These calculated values have been blurred a little, so none is exact.

We consider the complex formed by a substitutional magnesium impurity at the gallium site and a substitutional arsenic impurity at the nitrogen site (Mg_{Ga}–As_{N}) in α-gallium mononitride (remark: As_N–Mg_Ga can rearrange into a lower defect), for which the approximate DFT-r2SCAN E(d = 3.74 Å) − E(nearest pair) for q = -1 (lowest found) is about -0.2 eV.
Density functional theory with approximate DFT-r2SCAN puts the shift in band alignment of In0.25Ga0.75As with respect to GaAs for Sb substituting for As at the In0.25Ga0.75As/GaAs(001) heterointerface (0.78·10¹⁴ at./cm²) at about 0.00 eV.
The approximate DFT-r2SCAN functional places the segregation energy from bulk Si for Cu in an interfacial interstitial site of the Si0.5Ge0.5/Si(001) heterostructure (1.69·10¹⁴ at./cm²) (remark: another sort of site lies lower; the alloy is an ordered stand-in) at about 0.0 eV.
Applied to interstitial O at the Ge/Si0.25Ge0.75(001) interface (0.79·10¹⁴ at./cm²) (remark: the alloy is an ordered stand-in), approximate DFT-r2SCAN gives the segregation energy from bulk Si0.25Ge0.75 as 0.06 eV.
For P42/mnm SnO2(110) on Fd-3m Si(110), approximate r2SCAN+rVV10 gives the W_sep as about 2.88 J/m^2.
For the (0/1+) level's depth below the conduction band minimum for Pt on Si's site next to interstitial F in diamond cubic Si (Fd-3m), the approximate DFT-HSE06 value is 0.7 eV.
With the approximate DFT-HSE06 functional, the complex binding energy (positive = bound) for neutral defects for the complex formed by a substitutional nitrogen impurity at the oxygen site and a substitutional magnesium impurity at the zinc site (N_{O}–Mg_{Zn}) in indium gallium zinc oxide (P2/m, ordered arrangement of the alloy atoms) works out to about -0.08 eV.
Property: electron barrier from TlBiTe2 into BP; system: the BP(110) (F-43m)/TlBiTe2(10-14) (R-3m) heterointerface; approximate r2SCAN+rVV10 with HSE06 band edges value: 2.5 eV.
We consider Hf_{i} diffusion in lanthanum aluminium oxide (R-3c, rhombohedral, 2+ charge state, unpaired electrons: 2) (remark: In HSE06 the form with 0 unpaired electrons is 0.05 eV lower, and its own barrier is 2.66 eV), for which the approximate DFT-r2SCAN ΔE_m for 3D migration is 2.6 eV.
Result for MoSi2N4/SnS2 bilayer (remark: this method failed a lab check: barrier for holes), approximate r2SCAN+rVV10 with HSE06 band edges level, hole barrier from SnS2 into MoSi2N4: about -1.8 eV.
Here the (1−/0) level relative to the valence band maximum for Ga on As's site next to Se on As's site in zinc-blende GaAs (F-43m) is given by approximate DFT-r2SCAN as about 0.11 eV.
[approximate r2SCAN+rVV10 with HSE06 band edges] The hole barrier from MoSSe into MoTe2 for MoTe2 on MoSSe (remark: this method failed a lab check: barrier for holes) is about -0.26 eV.
Approximate DFT-HSE06 puts the complex binding energy (positive = bound) for Fermi level in the middle of the gap for the complex formed by a substitutional nitrogen impurity at the oxygen site and a substitutional germanium impurity at the indium site (N_{O}–Ge_{In}) in bixbyite diindium trioxide at 0.1 eV.
The short answer is that the approximate PBE0 (2+/4+) level relative to the valence band maximum for S on O's site in monoclinic HfO2 (P21/c) is 2.20 eV.
We report the approximate r2SCAN+rVV10 with HSE06 band edges hole barrier from Na2HgO2 into WSe2 for the Na2HgO2(001) (I4/mmm)/WSe2(0001) (P63/mmc) heterointerface as 0.5 eV.
With the approximate DFT-r2SCAN functional, the 3D migration energy E_m (upper bound) for Zn migration by the interstitial mechanism in BeO (P63mc, wurtzite, charge +2) works out to about 1.54 eV.
Next is the In0.6875Ga0.3125As0.5Sb0.5/InxAl1−xSb (x = 0.1875) heterojunction, (001) orientation, at the in-plane lattice constant of In0.1875Al0.8125Sb, where approximate HSE06 + spin-orbit coupling puts the hole barrier from In0.6875Ga0.3125As0.5Sb0.5 into In0.1875Al0.8125Sb at about -0.08 eV.
The approximate DFT-r2SCAN result for the (6−/4−) level relative to the valence band maximum of the complex formed by a substitutional germanium impurity at the aluminum site and a substitutional carbon impurity at the aluminum site (Ge_{Al}–C_{Al}) in α-aluminum(III) oxide (R-3c) (remark: C_Al–Ge_Al(-4) can rearrange into a lower defect; C_Al–Ge_Al(-4) has rearranged away from the named sites; the host may rearrange around C_Al–Ge_Al(-4); C_Al–Ge_Al(-4) may not be converged; C_Al–Ge_Al(-6) has rearranged away from the named sites; some electrons of C_Al–Ge_Al(-6) may be the host's own; C_Al–Ge_Al(-6) may not be converged) is about 6.54 eV.
